Surrogate-model predictions

According to ML-estimated HSE06, interstitial Nb diffusion in HfSiO4 [I41/amd] (zircon-type, charge +5) has a long-range migration barrier of 1.2 eV.
According to estimated HSE06, the Cu_Zn–V_Zn complex carrying total charge -2 in ZnTe (zinc-blende) has a rate-limiting migration barrier of 1.41 eV.
According to estimated HSE06, migration of interstitial Be in CaF2 [Fm-3m] (fluorite-type, charge +2) has a diffusion barrier of 0.96 eV.
At the ML-HSE06 level, one Se atom in place of a host O atom next to one S atom in place of a host O atom in α-quartz GeO2 (remark: shallow levels aren't counted) shows a transition level above valence band (+1/0) of 2.07 eV.
At the estimated HSE06 level, an extra, interstitial H atom next to a Ni_i interstitial in MgO [Fm-3m] shows a binding energy of the neutral pair of 1.09 eV.
At the surrogate r2SCAN level, migration of interstitial Ba in Si3N4 [P63/m] (β-phase, charge +2) shows a migration energy of 0.19 eV.
At the estimated HSE06 level, the first-neighbour pair formed by C substituting for O and interstitial Co in polar orthorhombic HfO2 (remark: shallow levels aren't counted) shows a transition level above valence band (+8/+7) of 1.78 eV.
According to estimated HSE06, the 1NN complex of Be at a site normally held by Ga with Nb on the Ga sublattice in wurtzite GaN (remark: shallow levels aren't counted) has a transition level below conduction band (+1/0) of 0.64 eV.
According to ML-estimated r2SCAN, Mg_Ge–V_Ge pair, q = +2 in Ge (diamond-cubic) has a migration barrier of 1.09 eV.
According to estimated HSE06, the Al_Si-H_i pair in quartz (SiO2) [P3221] (remark: shallow levels aren't counted) has a transition level above valence band (0/-2) of 6.41 eV.
According to surrogate HSE06, the nearest-neighbour configuration of interstitial K and a single S atom replacing Si in diamond cubic Si (remark: shallow levels aren't counted) has a transition level above valence band (+1/0) of 1.06 eV.
According to surrogate r2SCAN, Sr_i in the +2 charge state in SiC [P63mc] (4H) has a migration barrier of 2.3 eV.
At the surrogate r2SCAN level, interstitially diffusing Ni [0] in InP [F-43m] (zinc-blende) shows a migration barrier of 0.72 eV.
According to ML-predicted HSE06, a nearest-neighbor pair of lanthanum in place of one zirconium atom and substitutional arsenic on the zirconium sublattice in Hf0.5Zr0.5O2 in hafnia's polar orthorhombic form, with Hf and Zr in alternate (001) planes (remark: shallow levels aren't counted) has a +1/0 level relative to the VBM of 0.72 eV.
According to estimated HSE06, P substituting for Zr next to a Cr interstitial in monoclinic ZrO2 [P21/c] (remark: shallow levels aren't counted) has a -2/-3 level, VBM-referenced of 4.84 eV.
At the estimated HSE06 level, the Li interstitial with a single F atom replacing Sb as its nearest neighbour in zinc-blende GaSb shows a binding energy (positive if they attract) (between neutral defects) of 0.86 eV.